Surrogate-model predictions

| Formula | Space group | System | Theory | Remark | Result |
|---|---|---|---|---|---|
| wurtzite AlN | P63mc, No. 186 | nitrogen vacancy complexed with carbon at an interstitial site (V_{N}–C_{i}) | ML-HSE06 | shallow levels aren't counted | transition level above valence band (-1/-2) 5.24 eV |
| diamond cubic Si | - | manganese at an interstitial site complexed with nitrogen at an interstitial site (Mn_{i}–N_{i}) | estimated HSE06 | shallow levels aren't counted | transition level above valence band (+1/0) 0.6 eV |
| monoclinic ZrO2 | P21/c | C on Zr's site next to Hf on Zr's site | ML-HSE06 | shallow levels aren't counted | transition level above valence band (+1/0) 0.79 eV |
| hafnon (HfSiO4) | - | lanthanum on the hafnium site complexed with magnesium on the hafnium site (La_{Hf}–Mg_{Hf}) | ML-predicted HSE06 | shallow levels aren't counted | transition level above valence band (-1/-2) 1.41 eV |